Estimates for ideal, clean interfaces

## P63/m Nb3S4(11-20) on Pm-3m TmIn3(100)
estimated r2SCAN+rVV10 results
work of separation: 1.37 J m⁻²

## orthorhombic CrSBr(001)/trigonal AlPO$_{4}$(0001) interface
estimated r2SCAN+rVV10 results
work of separation: 0.21 J m⁻²

## P42/mnm MoO2(100) on P-3m1 MgO2H2(0001)
estimated r2SCAN+rVV10 results
remark: this method failed a lab check: work of separation
work of separation: 0.55 J m⁻²

## hexagonal YCu$_{5}$(11-21)/orthorhombic PtO$_{2}$(100) interface
estimated r2SCAN+rVV10 results
remark: this method failed a lab check: work of separation
work of separation: 4.23 J m⁻²

## Pnma LaBO3(101) on Pbca HfO2(001)
estimated r2SCAN+rVV10 results
work of separation: 1.25 J m⁻²

## Ce(111) deposited on CaF$_{2}$(111)
estimated r2SCAN+rVV10 results
remark: this method failed a lab check: a work of adhesion's change between two substrates
work of separation: 0.66 J m⁻²

## orthorhombic NiSi(111)/trigonal SrMg$_{2}$N$_{2}$(0001) interface
estimated r2SCAN+rVV10 results
remark: this method failed a lab check: work of separation
work of separation: 2.07 J m⁻²

## monoclinic TaSb$_{2}$(20-1)/TaN(11-20) (P-62m) interface
estimated r2SCAN+rVV10 results
work of separation: 0.75 J m⁻²

## monoclinic Ni$_{3}$Sn$_{4}$(001)/orthorhombic Cu$_{2}$GeTe$_{3}$(010) interface
estimated r2SCAN+rVV10 results
work of separation: 0.91 J m⁻²

## cubic CdS(110)/cubic TiPtGe(110) interface
estimated r2SCAN+rVV10 results
work of separation: 1.98 J m⁻²

## Pb(111) deposited on CaWO$_{4}$(112)
estimated r2SCAN+rVV10 results
remark: this method failed a lab check: a work of adhesion's change between two substrates
work of separation: 0.4 J m⁻²

## tetragonal CaMoO$_{4}$(001)/cubic MgTe$_{2}$(100) interface
estimated r2SCAN+rVV10 results
work of separation: 0.34 J m⁻²

## Fd-3m LiZn(111) on Pbcm PbO(100)
estimated r2SCAN+rVV10 results
remark: this method failed a lab check: work of separation
work of separation: 0.52 J m⁻²

## cubic Ir(110)/cubic Cs$_{2}$PbCl$_{6}$(110) interface
estimated r2SCAN+rVV10 results
remark: this method failed a lab check: work of separation
work of separation: 1.41 J m⁻²

## Sr(001) deposited on CoSi$_{2}$(110)
estimated r2SCAN+rVV10 results
remark: this method has passed no lab check, and failed one on pairs that react
work of separation: 1.88 J m⁻²

## Ru(0001) deposited on Sn-terminated CaSnO$_{3}$(010)
estimated r2SCAN+rVV10 results
remark: this method failed a lab check: a work of adhesion's change between two substrates
work of separation: 2.34 J m⁻²

## tetragonal Ti$_{5}$Se$_{4}$(110)/trigonal Li$_{2}$ZrF$_{6}$(10-10) interface
estimated r2SCAN+rVV10 results
remark: this method failed a lab check: work of separation
work of separation: 0.42 J m⁻²

## fcc Pd(111)/cubic ZnAl$_{2}$O$_{4}$(111) interface
estimated r2SCAN+rVV10 results
remark: this method failed a lab check: work of separation
work of separation: 2.52 J m⁻²

## double perovskite Ca$_{3}$WO$_{6}$(010)/perovskite YScO$_{3}$(100) interface
estimated r2SCAN+rVV10 results
work of separation: 2.92 J m⁻²

## rutile IrO$_{2}$(100)/tetragonal PdS(101) interface
estimated r2SCAN+rVV10 results
remark: this method failed a lab check: work of separation
work of separation: 1.61 J m⁻²

## trigonal MgCl$_{2}$(0001)/orthorhombic RuAs$_{2}$(001) interface
estimated r2SCAN+rVV10 results
work of separation: 0.36 J m⁻²

## antifluorite K$_{2}$S(110)/tetragonal InGaSb$_{2}$(112) [zincblende (110)] interface
estimated r2SCAN+rVV10 results
work of separation: 0.45 J m⁻²

## cubic CoSi(100)/cubic AuZn(110) interface
estimated r2SCAN+rVV10 results
work of separation: 2.41 J m⁻²

## P63/mmc AlTi4N3(0001) on P-3m1 BaMg2As2(0001)
estimated r2SCAN+rVV10 results
remark: this method failed a lab check: work of separation
work of separation: 2.02 J m⁻²